Neural-network predictions for materials that may not exist

At the ML-HSE06 + SOC level, the InxGa1−xP (x = 0.5625)/InxAl1−xP (x = 0.1875) heterojunction, pseudomorphic on GaAs(110) (remark: this method failed a lab check) shows a conduction band offset of the second layer with respect to the first layer of -0.13 eV.
According to ML-HSE06 + SOC, the GaAs/GaAs1−xSbx (x = 0.4375) heterojunction, pseudomorphic on In0.25Ga0.75As(001) (remark: this method failed a lab check) has a conduction band offset of the second layer with respect to the first layer of 0.18 eV.
At the ML-HSE06 + SOC level, GaP/Hg0.125Zn0.875S on GaAs(110) (remark: this method failed a lab check) shows a conduction band offset of the second layer with respect to the first layer of -0.36 eV.
According to ML-HSE06 + SOC, the CdTe/ZnxCd1−xTe (x = 0.0625) heterojunction, pseudomorphic on CdTe(001) (remark: this method failed a lab check) has a conduction band offset of the second layer with respect to the first layer of 0.01 eV.
At the ML-HSE06 + SOC level, the In0.125Al0.5Ga0.375As/InAs1−xPx (x = 0.6875) heterojunction, pseudomorphic on Zn0.575Cd0.425Se(001) (remark: this method failed a lab check) shows a conduction band offset of the second layer with respect to the first layer of -0.53 eV.
At the ML-HSE06 + SOC level, the In0.1875Ga0.8125As0.8125P0.1875/In0.5625Ga0.4375As0.125P0.875 heterojunction, pseudomorphic on In0.75Al0.25As(001) (remark: this method failed a lab check) shows a conduction band offset of the second layer with respect to the first layer of 0.25 eV.
According to ML-HSE06 + SOC, the InxGa1−xAs (x = 0.5625)/InxAl1−xAs (x = 0.25) heterojunction, pseudomorphic on GaAs(001) (remark: this method failed a lab check) has a conduction band offset of the second layer with respect to the first layer of 0.61 eV.
At the ML-HSE06 + SOC level, the In0.5625Al0.4375As0.4375Sb0.5625/In0.25Al0.75As0.25Sb0.75 heterojunction, pseudomorphic on InAs(001) (remark: this method failed a lab check) shows a conduction band offset of the second layer with respect to the first layer of 0.51 eV.
At the ML-HSE06 + SOC level, the HgxCd1−xS (x = 0.625)/InxAl1−xAs (x = 0.6875) heterojunction, pseudomorphic on InAs0.6875P0.3125(001) (remark: this method failed a lab check) shows a conduction band offset of the second layer with respect to the first layer of 0.67 eV.
According to ML-HSE06 + SOC, the InxGa1−xAs (x = 0.875)/Zn0.625Cd0.3125Mg0.0625Te heterojunction, pseudomorphic on GaSb(001) (remark: this method failed a lab check) has a conduction band offset of the second layer with respect to the first layer of 1.38 eV.
According to ML-HSE06 + SOC, In0.0625Al0.9375N/Al0.1875Ga0.8125N on Al0.625Ga0.375N(0001) (remark: this method failed a lab check) has a conduction band offset of the second layer with respect to the first layer of -0.77 eV.
At the ML-HSE06 + SOC level, Zn0.3125Cd0.6875Se/In0.125Ga0.875As0.5625P0.4375 on InP(110) (remark: this method failed a lab check) shows a conduction band offset of the second layer with respect to the first layer of 0.02 eV.
According to ML-HSE06 + SOC, the AlAs1−xSbx (x = 0.4375)/GaAs1−xSbx (x = 0.6875) heterojunction, pseudomorphic on InP(001) (remark: this method failed a lab check) has a conduction band offset of the second layer with respect to the first layer of -0.22 eV.
At the ML-HSE06 + SOC level, the Al0.8125Ga0.1875As0.9375P0.0625/AlAs heterojunction, pseudomorphic on GaAs(001) (remark: this method failed a lab check) shows a conduction band offset of the second layer with respect to the first layer of -0.08 eV.
According to ML-HSE06 + SOC, the In0.8125Ga0.1875As0.6875P0.3125/AlxGa1−xSb (x = 0.5625) heterojunction, pseudomorphic on GaAs(001) (remark: this method failed a lab check) has a conduction band offset of the second layer with respect to the first layer of 0.46 eV.
According to ML-HSE06 + SOC, the HgxCd1−xS (x = 0.3125)/CdxMg1−xS (x = 0.875) heterojunction, pseudomorphic on InP(001) (remark: this method failed a lab check) has a conduction band offset of the second layer with respect to the first layer of 0.57 eV.
At the ML-HSE06 + SOC level, the GaAs1−xPx (x = 0.5)/AlP heterojunction, pseudomorphic on GaAs(110) (remark: this method failed a lab check) shows a conduction band offset of the second layer with respect to the first layer of -0.38 eV.
At the ML-HSE06 + SOC level, the AlxGa1−xN (x = 0.125)/In0.0625Al0.1875Ga0.75N heterojunction, pseudomorphic on AlN(10−10) (remark: this method failed a lab check) shows a conduction band offset of the second layer with respect to the first layer of -0.13 eV.
At the ML-HSE06 + SOC level, the AlSb/In0.6875Al0.3125As0.5Sb0.5 heterojunction, pseudomorphic on InAs(001) (remark: this method failed a lab check) shows a conduction band offset of the second layer with respect to the first layer of -0.70 eV.
At the ML-HSE06 + SOC level, the InP/In0.6875Ga0.3125As0.625Sb0.375 heterojunction, pseudomorphic on GaSb(110) (remark: this method failed a lab check) shows a conduction band offset of the second layer with respect to the first layer of -0.03 eV.
According to ML-HSE06 + SOC, the InxGa1−xP (x = 0.5)/Hg0.1875Mg0.8125Se0.6875Te0.3125 heterojunction, pseudomorphic on GaSb(001) (remark: this method failed a lab check) has a conduction band offset of the second layer with respect to the first layer of 0.37 eV.
At the ML-HSE06 + SOC level, In0.4375Ga0.5625As0.125P0.875/AlAs0.625Sb0.375 on InP(110) (remark: this method failed a lab check) shows a conduction band offset of the second layer with respect to the first layer of 0.61 eV.
According to ML-HSE06 + SOC, Ge0.96875Sn0.03125/AlAs0.625Sb0.375 on Al0.5625Ga0.4375P(001) (remark: this method failed a lab check) has a conduction band offset of the second layer with respect to the first layer of -0.41 eV.
According to ML-HSE06 + SOC, the InxAl1−xAs (x = 0.6875)/CdS1−xTex (x = 0.3125) heterojunction, pseudomorphic on InAs0.4375P0.5625(001) (remark: this method failed a lab check) has a conduction band offset of the second layer with respect to the first layer of -0.11 eV.
At the ML-HSE06 + SOC level, the Ge/Si1−xGex (x = 0.84375) heterojunction, pseudomorphic on Ge(110) (remark: this method failed a lab check) shows a conduction band offset of the second layer with respect to the first layer of -0.01 eV.
At the ML-HSE06 + SOC level, the InxAl1−xAs (x = 0.875)/InP heterojunction, pseudomorphic on GaAs0.3125Sb0.6875(001) (remark: this method failed a lab check) shows a conduction band offset of the second layer with respect to the first layer of 0.30 eV.
According to ML-HSE06 + SOC, the Hg0.25Zn0.75S0.9375Te0.0625/AlSb heterojunction, pseudomorphic on InAs0.8125Sb0.1875(001) (remark: this method failed a lab check) has a conduction band offset of the second layer with respect to the first layer of 1.33 eV.
According to ML-HSE06 + SOC, the AlAs1−xSbx (x = 0.25)/In0.5Ga0.5As0.1875P0.8125 heterojunction, pseudomorphic on GaAs(110) (remark: this method failed a lab check) has a conduction band offset of the second layer with respect to the first layer of 0.14 eV.
At the ML-HSE06 + SOC level, the Si1−xGex (x = 0.625)/Ge1−xSnx (x = 0.09375) heterojunction, pseudomorphic on Si0.75Ge0.25(110) (remark: this method failed a lab check) shows a conduction band offset of the second layer with respect to the first layer of -0.17 eV.
At the ML-HSE06 + SOC level, the ZnxMg1−xS (x = 0.1875)/AlxGa1−xP (x = 0.5) heterojunction, pseudomorphic on Al0.375Ga0.625P(001) (remark: this method failed a lab check) shows a conduction band offset of the second layer with respect to the first layer of -0.25 eV.
According to ML-HSE06 + SOC, the AlxGa1−xSb (x = 0.8125)/In0.4375Al0.5625As0.8125Sb0.1875 heterojunction, pseudomorphic on ZnTe(001) (remark: this method failed a lab check) has a conduction band offset of the second layer with respect to the first layer of -0.64 eV.
According to ML-HSE06 + SOC, the InxAl1−xP (x = 0.8125)/In0.5Ga0.5As0.875P0.125 heterojunction, pseudomorphic on GaSb(001) (remark: this method failed a lab check) has a conduction band offset of the second layer with respect to the first layer of -0.52 eV.